Estimated by a model fitted to DFT

* MoS2, -1 state of interstitially diffusing Ga, bulk 2H: ML-predicted HSE06 migration barrier 1.19 eV
* SiO2 (P3221), As migration by the vacancy mechanism, α-quartz, on O's site, paired with a vacancy of O, charge +1: estimated r2SCAN diffusion barrier 3.85 eV
* 3C-SiC, Be on Si's site next to Cl on Si's site: ML-HSE06 charge-conserving binding energy for Be_Si(-1) + Cl_Si(+1) → Be_Si–Cl_Si(0) 2.18 eV
* monoclinic HfO2 (P21/c), In on Hf's site next to interstitial K: ML-predicted HSE06 (remark: shallow levels aren't counted) transition level for +1/0 relative to the VBM 0.36 eV
* monoclinic ZrO2, Zn on Zr's site next to interstitial H: ML-HSE06 E_B (neutral) 4.68 eV
* cubic Sc2O3, Sn_Sc substitution beside substitutional C on the O sublattice: estimated HSE06 (remark: shallow levels aren't counted) transition level above valence band (+5/+3) 2.27 eV
* α-quartz GeO2 (P3121), nearest-neighbor pair of Y in place of one Ge atom and As substituting for O: ML-predicted HSE06 binding energy with the Fermi level at mid-gap 1.5 eV
* rutile (TiO2), Mo on Ti's site next to a vacancy of Ti: surrogate HSE06 binding energy of the complex formed via Mo_Ti(+2) + v_Ti(0) → Mo_Ti–v_Ti(+2) 0.21 eV
* Ge-I, B on Ge's site next to Zn on Ge's site: surrogate HSE06 pair binding energy at total charge -3 -0.6 eV
* zinc-blende GaP, Si on Ga's site next to Ta on Ga's site: estimated HSE06 (remark: shallow levels aren't counted) transition level above valence band (+1/0) 1.92 eV
* bulk 2H-WS2, substitutional F on the S sublattice next to Na in place of one W atom: surrogate HSE06 binding energy associated with F_S(0) + Na_W(-2) → F_S–Na_W(-2) 2.58 eV
* Y3Al5O12 (Ia-3d), Sn in interstitial configuration in the +2 charge state, garnet: ML-estimated r2SCAN migration energy 1.12 eV
* α-GaN, substitutional O on the N site immediately neighbouring an extra O atom between lattice sites: ML-predicted HSE06 binding energy with the Fermi level at mid-gap 0.4 eV
* theta-Al2O3, Li_Al-Mg_Al complex: surrogate HSE06 (remark: shallow levels aren't counted) E_C − ε(-1/-2) 4.89 eV
* 2H-AlN, As_N-Y_Al pair: ML-estimated HSE06 pair binding energy for a Fermi level at the conduction band's bottom -0.19 eV
* h-BN (P63/mmc), single Fe interstitial with the Be_i defect as its nearest neighbour: ML-HSE06 energy gain upon Be_i(+2) + Fe_i(+1) → Be_i–Fe_i(+3) -1.67 eV
* zinc-blende GaAs, +2 state of interstitially diffusing Fe: ML-predicted r2SCAN kinetic barrier to long-range diffusion 0.59 eV
* litharge-type SnO, +5 state of As atom at an interstitial site: estimated r2SCAN migration barrier 1.29 eV
* zircon, ZrSiO4, nearest-neighbor pair of Mg in place of one Zr atom and F at an O site: ML-estimated HSE06 association energy for F_O(-1) + Mg_Zr(-2) → F_O–Mg_Zr(-3) -0.42 eV
* YF3, As_i, q = +1, orthorhombic: surrogate HSE06 activation energy for migration 0.98 eV
* zinc-blende ZnSe, Ni atom at an interstitial site beside a Te_Se substitution: estimated HSE06 complex binding energy, Te_Se(0) + Ni_i(+1) → Te_Se–Ni_i(+1) 0.19 eV
* rhombohedral LaAlO3, diffusing Bi interstitials carrying total charge +1: ML-predicted HSE06 migration barrier 1.12 eV
* silicon, Bi_Si substitution beside an Ag_Si substitution: ML-predicted HSE06 binding energy (positive if they attract) (Ag_Si(0) + Bi_Si(+1) → Ag_Si–Bi_Si(+1)) 0.38 eV
* rutile SnO2 (P42/mnm), As on the O site next to I at an O site: surrogate HSE06 binding energy of the pair in charge state +6 -0.93 eV